ScCoB2 (20-23) (space group P6_3/mmc) was studied in ML-r2SCAN, where its surface energy equals 2.4 J/m2.
Within ML-r2SCAN, V2MnRu (space group P4/mmm) is found to have a shear modulus of 101 GPa.